{"formula": "TbYCu2Sn2", "sg": "P-3m1, trigonal", "xc": "ML-r²SCAN", "bulk modulus [GPa]": 82}
{"formula": "BaCaYBi2", "sg": "Cmc21", "xc": "ML-r2SCAN+rVV10", "bulk modulus [GPa]": 35.2}
{"formula": "MgPdNi2", "sg": "C2/m", "xc": "ML-r²SCAN", "bulk modulus [GPa]": 143}
{"formula": "AcFe4Al8", "sg": "I4/mmm, tetragonal", "xc": "ML-r²SCAN", "bulk modulus [GPa]": 104}
{"formula": "GaBSe2Br2", "sg": "P2/c", "xc": "ML-r²SCAN", "bulk modulus [GPa]": 11.5}
{"formula": "LaInZnSn", "sg": "C2/m, monoclinic", "xc": "ML-r2SCAN+rVV10", "bulk modulus [GPa]": 62}
{"formula": "Cs2CaLaNbGeSe7", "sg": "C2", "xc": "ML-r2SCAN+rVV10", "bulk modulus [GPa]": 27.1}
{"formula": "TaSbO5", "sg": "Cc", "xc": "ML-r²SCAN", "bulk modulus [GPa]": 140}
{"formula": "Th2GeO2", "sg": "I4/mmm, tetragonal", "xc": "ML-r²SCAN", "bulk modulus [GPa]": 110}
{"formula": "FrNi2Te3", "sg": "P-3m1", "xc": "ML-r2SCAN+rVV10", "bulk modulus [GPa]": 27.1}
{"formula": "Y4ZrTi6Al2In4", "sg": "P3m1", "xc": "ML-r²SCAN", "bulk modulus [GPa]": 80}
{"formula": "BaMgPdSi2", "sg": "P4/nmm, tetragonal", "xc": "ML-r²SCAN", "bulk modulus [GPa]": 68}
{"formula": "Nd2Be2SiO7", "sg": "P-1", "xc": "ML-r²SCAN", "bulk modulus [GPa]": 153}
{"formula": "SrBiAlO4", "sg": "P-1, triclinic", "xc": "ML-r²SCAN", "bulk modulus [GPa]": 50.3}
{"formula": "HfNb3C4", "sg": "C2/m, monoclinic", "xc": "ML-r²SCAN", "bulk modulus [GPa]": 297}
{"formula": "CrZr3N4", "sg": "Pm-3m", "xc": "ML-r²SCAN", "bulk modulus [GPa]": 247}